Learned estimates of DFT results.

[ML-r2SCAN meta-GGA] tetragonal Sr₂Pu₇O₁₆ (space group P4̄b2, No. 117): ε_∞ = 5.42
[ML-HSE06 hybrid DFT] orthorhombic RbCo(SO₄)Cl₂ (space group P2₁2₁2₁, No. 19): ε_∞ = 2.59
[ML-r²SCAN+U and HSE06] Ga2Co2Te2Se3O9 (space group P1): ε_∞ = 4.29
[ML-r2SCAN meta-GGA] rhombohedral Li₃BiP₂O₈ (space group R3, No. 146): electronic dielectric permittivity ε_el (r2SCAN meta-GGA) = 3.06
[ML-r2SCAN meta-GGA] orthorhombic PSbO₅ (space group Cmcm, No. 63): electronic dielectric permittivity ε_el (r2SCAN meta-GGA) = 3.04
[ML-r2SCAN meta-GGA] MgInAlO4 (space group Cmcm): ε_∞ = 3.39
[ML-r²SCAN+U and HSE06] monoclinic BaFe₂O₄ (barium monoferrite) (space group Cc, No. 9): ε_∞ = 3.75
[ML-r2SCAN meta-GGA] SmCd21Te14SI15 (space group Pmn21): electronic dielectric permittivity ε_el (r2SCAN meta-GGA) = 5.48
[ML-HSE06 hybrid DFT] Zr3SnO8 (space group P1): ε_∞ = 4.44
[ML-r2SCAN meta-GGA] Cs3Sc2AlF12 (space group P21/c): ε_∞ = 2.21
[ML-HSE06 hybrid DFT] orthorhombic Mn₃OF₈ (space group Pnn2, No. 34): ε_∞ = 3.30
[ML-r²SCAN+U and HSE06] triclinic Cd₂InGa₆Si₂As₃P₈ (space group P1̄, No. 2): ε_∞ = 9.7